Sn(100) on LaAlO3(10−14) (rhombohedral perovskite structure)
functional: ML-r²SCAN+rVV10 with HSE06 band edges
n-type Schottky barrier: 1.38 eV